We used a machine-learned model to estimate what the named method would give for every value below; these are not calculations or measurements. Some random noise has been added.

Estimated work of separation (relaxed, with the impurity staying on whichever surface gives the lower energy) for Co2Si-type Ni2Si(210) coated with Au(111), with 3.2e14 Cl atoms per square centimetre at the boundary (remark: this method has passed no lab check, and failed one on pairs that react) (ML-predicted r2SCAN+rVV10): 1.45 J/m2.
Evaluating the work of separation (relaxed separated slabs minus the joined interface, per unit area, with the impurity on its preferred side) for the interface between W(110) and monazite-type LaPO4(010) containing 4.6 Cl atoms per square nanometre (remark: this method failed a lab check: a work of adhesion's change between two substrates) with ML-predicted r2SCAN+rVV10 gives 0.6 J/m2.
The ML-predicted r2SCAN+rVV10 data give the relaxed work of separation (impurity left on the energetically preferred surface) for the Pt(111)/polar orthorhombic hafnia-type ZrO2(210) stack with 6.0 Si atoms per square nanometre between the layers (remark: this method failed a lab check: a work of adhesion's change between two substrates) as 2.09 J/m².
The work of adhesion (energy per area to part the interface into relaxed surfaces, leaving the impurity where the energy is lower) obtained with ML-predicted r2SCAN+rVV10 for W(110) on molybdenum disilicide-type WSi2(110) with 10.6 atoms/nm² of S between them (remark: this method has passed no lab check, and failed one on pairs that react) is 1.01 J/m2.
Here the relaxed adhesion energy (work per area to split the interface, minimized over which surface keeps the impurity) for the Mg(0001)/Mo2C(111) (ζ-Fe2N structure) boundary decorated with N impurities at 4.1e14 cm⁻² (remark: not checked against measurements) is given by ML-predicted r2SCAN as 2.3 J/m².
If you need the relaxed film-substrate work of separation for Nb(110)/C49-type HfSi2(111) with N at an areal density of 13.2 nm^-2 between film and substrate (remark: not checked against measurements), ML-predicted r2SCAN gives 1.1 J/m2.
Note that the ML-predicted r2SCAN+rVV10 relaxed separation work for an interface holding H at an areal density of 8.4 nm^-2 between Ni(111) and corundum-type Al2O3(11-20) (remark: this method failed a lab check: a work of adhesion's change between two substrates) is 1.0 J/m².
Going by ML-predicted r2SCAN+rVV10, the relaxed work of separation (impurity left on the energetically preferred surface) for Pb(001) on Mo2C(101) (ζ-Fe2N structure) with a sheet density of 9.4e14 Cl atoms per cm² trapped beneath the film (remark: this method has passed no lab check, and failed one on pairs that react) should be 0.3 J/m2.
According to ML-predicted r2SCAN, the interfacial work of separation for orthorhombic perovskite-type LaScO3(100) covered first with O at 0.12 monolayer coverage and then with Cr(110) (remark: not checked against measurements) equals 1.9 J/m².
What does ML-predicted r2SCAN+rVV10 give for the work of separation (relaxed separated slabs minus the joined interface, per unit area, with the impurity on its preferred side) of the Pd(111)/IrO2(101) (rutile structure) junction incorporating 3.1 atoms of N per square nanometre (remark: this method has passed no lab check, and failed one on pairs that react)? 1.6 J/m2.
Using ML-predicted r2SCAN, we find that the work of separation (relaxed separated slabs minus the joined interface, per unit area, with the impurity on its preferred side) for the Sn(100)/B-ended aluminium diboride-type ZrB2(0001) stack with Cl at an areal density of 3.5 nm^-2 between the layers (remark: not checked against measurements) is 1.0 J/m².
ML-predicted r2SCAN+rVV10 interfacial work of separation (both surfaces relaxed, impurity retained by the one that binds it more strongly) for the Nb(110)-on-FeB-type HfSi(210) interface carrying Cl at an areal density of 12.2 nm^-2 (remark: this method has passed no lab check, and failed one on pairs that react): 1.25 J/m².
The ML-predicted r2SCAN number for the relaxed work of separation (impurity left on the energetically preferred surface) of an overlayer of Sn(100) on Ga-ended 211 MAX-type Ti2GaC(0001) with 4.1 atoms of Cl per square nanometre at the buried interface (remark: not checked against measurements) is 0.2 J/m2.
